tetragonal La₂MgTi₃O₁₀ [I4̄m2] | ML-r2SCAN | hole density of states mass 5.9 m_e
monoclinic KBaInO₃ [C2/m] | ML-r2SCAN | hole density of states mass 8.4 m_e